Estimated by a model fitted to DFT

monoclinic hafnium dioxide [P2_1/c], Cu–Cu complex (Cu(Hf)–Cu(i)) by ML-estimated HSE (remark: shallow levels aren't counted) -> transition level ε(2-/4-) measured from the VBM 5.58 eV
sapphire (aluminium oxide), Hf–Cu complex (Hf(Al)–Cu(i)) by estimated HSE -> binding energy of the complex for Hf(Al)⁺ + Cu(i)³⁺ -> (Hf(Al)-Cu(i))⁴⁺ (positive means attraction) -1.12 eV
4H-silicon carbide, Te–Cr complex (Te(Si)–Cr(i)) by ML-HSE -> binding energy of the complex for Fermi level at the conduction band minimum (positive means attraction) 0.96 eV